# Estimates from a network trained on simulations for possibly hypothetical materials (not calculations)

Crystal & Method & Remark & CBO (second layer relative to the first layer) [eV] \\
\hline
junction between In$_{0.3125}$Ga$_{0.6875}$As$_{0.75}$Sb$_{0.25}$ and Cd$_{0.625}$Mg$_{0.375}$S$_{0.5}$Se$_{0.5}$, (001) orientation, at the in-plane lattice constant of AlAs$_{0.5}$Sb$_{0.5}$ & ML-HSE06 with spin–orbit coupling & this method failed a lab check & 0.24 \\
junction between In$_{0.375}$Al$_{0.375}$Ga$_{0.25}$As$_{0.6875}$P$_{0.3125}$ and Si, (001) orientation, at the in-plane lattice constant of GaAs & ML-HSE06 with spin–orbit coupling & this method failed a lab check & -0.73 \\
junction between In$_{0.75}$Ga$_{0.25}$As$_{0.9375}$Sb$_{0.0625}$ and GaAsSb (68.75% Sb), (001) orientation, at the in-plane lattice constant of GaSb & ML-HSE06 with spin–orbit coupling & this method failed a lab check & 0.53 \\
junction between In$_{0.0625}$Al$_{0.4375}$Ga$_{0.5}$As and InGaP (68.75% In), (001) orientation, at the in-plane lattice constant of InP & ML-HSE06 with spin–orbit coupling & this method failed a lab check & -0.23 \\